Machine-learning estimates, not calculations

Pnma PdGe(101) on R-3m Ti5Al2C3(0001) by ML-r²SCAN+rVV10 => work of separation 4 J/m²
cubic ScNi2(111) grown on cubic strontium zirconate (100) by ML-r²SCAN+rVV10 (remark: this method failed a lab check: work of separation) => work of separation 2.5 J/m²